Rough figures, taken from calculations and perturbed at random.

The interfacial work of separation obtained with approximate r2SCAN+rVV10 for rutile IrO₂(110) deposited on orthorhombic ZnSb(001) (remark: this method failed a lab check: work of separation) is about 1.73 J m⁻².
We report the approximate r2SCAN+rVV10 interfacial work of separation for monoclinic LuNbO₄(010) deposited on orthorhombic BiVO₄(010) as about 1.54 J m⁻².
Property: interfacial work of separation; system: orthorhombic Ta₃N₅(110) deposited on α-BiTaO₄(010); approximate r2SCAN+rVV10 value: about 0.75 J m⁻².
The approximate r2SCAN+rVV10 functional places the interfacial work of separation for orthorhombic CaZrO₃(001) deposited on cubic CoCr₂O₄(110) at about 2.9 J m⁻².
Next is R-3m YOF(0001) on P41212 SiO2(101), where approximate r2SCAN+rVV10 puts the interfacial work of separation at 2.06 J m⁻².
Next is tetragonal Nd₂O₂Te(103) deposited on tetragonal AlInAs₂(100) [zincblende (110)], where approximate r2SCAN+rVV10 puts the interfacial work of separation at 0.7 J m⁻².
For hexagonal GaS(0001) deposited on orthorhombic Sr₃As₄(010), the interfacial work of separation at the approximate r2SCAN+rVV10 level of theory is about 0.54 J m⁻².
Next is the Mg(0001)/B-terminated NbB₂(0001) interface, where approximate r2SCAN+rVV10 puts the interfacial work of separation at 3.21 J m⁻².
Using approximate r2SCAN+rVV10, we find that the interfacial work of separation for P63/mcm Sc5Si3(10-10) on Fd-3m YNi2(110) is about 3.03 J m⁻².
In approximate r2SCAN+rVV10, the interfacial work of separation associated with CaCu5-type ThIr₅(101̄0) deposited on cubic PbSe(111) (remark: this method failed a lab check: work of separation) is 1.7 J m⁻².
Based on approximate r2SCAN+rVV10, the interfacial work of separation for P42/mnm Ti2N(110) on P63/mmc Ru(10-10) is estimated at about 5.08 J m⁻².
For a two-layer TiTe₅ slab (remark: this method failed a lab check: work of separation), the approximate r2SCAN+rVV10 work of adhesion is about 0.22 J m⁻².
[approximate r2SCAN+rVV10] The interfacial work of separation for R-3c AlF3(10-14) on Ia-3 AgSbF6(110) is 0.74 J m⁻².
If you need the interfacial work of separation for the Li(110)/BaO-terminated BaZrO₃(001) interface (remark: this method failed a lab check: a work of adhesion's change between two substrates), approximate r2SCAN+rVV10 gives about 0.5 J m⁻².
With approximate r2SCAN+rVV10, the interfacial work of separation for orthorhombic ScGe₂(010) deposited on tetragonal GeO₂(100) (remark: this method failed a lab check: work of separation) is 1.8 J m⁻².
